ML estimates for real and hypothetical materials.

* monoclinic HfVF6 [C2/m, no. 12]: ML-r2SCAN+U shifted to the HSE06 gap index of refraction for c-polarized light (589 nm) 1.49